According to ML-r2SCAN, Bi2 O6 Te1 (C2/m, monoclinic) has a mean electron effective mass of 0.62 m_e.